# Values estimated by a neural network for known or invented materials (not simulated directly)

ML-r2SCAN+rVV10 with HSE06 band edges run on ZnGaAsS (Pmm2), S vacancy, in the growth that favours it most (remark: further charges may be stable) finished: formation energy ΔE_f with the Fermi level at the center of the bandgap = 1.84 eV
ML-DFT-r2SCAN run on Y₃RuAl₃Sn₂ (P-62m) finished: shear modulus μ = 58 GPa